a film of Sn (100) on Sc2Si2O7 (111) (thortveitite type) was studied in ML-r²SCAN+rVV10 (remark: this method failed a lab check), where its work of separation equals 0.42 J/m².